Task: estimate the ML-r2SCAN+rVV10 result for a neutral Se vacancy in PbZrSi2Se6 (P312) (Se-rich).
Answer: energy of formation 2.57 eV

Task: estimate the ML-DFT (r2SCAN) result for a neutral Cd vacancy in Cd4Sb2Te (I-42d) (Cd-rich).
Answer: energy of formation 1.15 eV

Q: What does ML-DFT (r2SCAN) give for the neutral Vac_O defect in Ca8V6O19 (#12) (O-rich limit)?
A: The energy of formation is 4.67 eV.

Q: What does ML-DFT (r2SCAN) give for the neutral V_Rh defect in RhMg (#51) (Rh-rich limit)?
A: The energy of formation is 1.29 eV.

Q: What does ML-DFT (r2SCAN) give for a neutral O vacancy in KDy(CO3)2 (C2/c) (O-rich)?
A: The energy of formation is 4.59 eV.

Q: What does ML-DFT (r2SCAN) give for the neutral V_Ti defect in Y3Ti6Zn7Cu11 (#225) (Ti-rich limit)?
A: The energy of formation is 1.85 eV.

Q: What does ML-DFT (r2SCAN) give for the neutral V_Sc defect in Sc3Sn2S2 (#194) (Sc-rich limit)?
A: The energy of formation is 2.65 eV.

Q: What does ML-DFT (r2SCAN) give for the neutral V_N defect in antiperovskite Ca3GeN (N-rich limit)?
A: The energy of formation is 1.30 eV.

Q: What does ML-hybrid DFT (HSE06) give for the neutral V_O defect in Li5ScAlGa2BiO7 (#143) (O-rich limit)?
A: The energy of formation is 5.23 eV.

Task: estimate the ML-DFT (r2SCAN) result for the neutral V_Bi defect in BiTa4O6 (#123) (Bi-rich limit).
Answer: energy of formation 0.35 eV

Q: What does ML-DFT (r2SCAN) give for the neutral V_N defect in Ca4GeN4 (#2) (N-rich limit)?
A: The energy of formation is 2.31 eV.

Q: What does ML-hybrid DFT (HSE06) give for the neutral V_O defect in lanthanum(III) oxide (#206) (O-rich limit)?
A: The energy of formation is 6.47 eV.

Task: estimate the ML-DFT (r2SCAN) result for a neutral Co vacancy in GaFe7Co10Ge9 (Pm) (Co-rich).
Answer: energy of formation 0.04 eV

Q: What does ML-DFT (r2SCAN) give for a neutral P vacancy in Ba14P19 (R-3c) (P-rich)?
A: The energy of formation is 0.59 eV.

Q: What does ML-DFT (r2SCAN) give for the neutral V_Au defect in AuHfN (#139) (Au-rich limit)?
A: The energy of formation is 0.61 eV.

Q: What does ML-DFT (r2SCAN) give for the neutral V_H defect in C2H6F3NOSi (#14) (H-rich limit)?
A: The energy of formation is 2.49 eV.